| Crystal | Space group | Case | Functional | κ_L [W m-1 K-1] |
|---|---|---|---|---|
| Ag4HfSe4 | I-42m | at 300 K | ML-r2SCAN+rVV10 | 0.44 |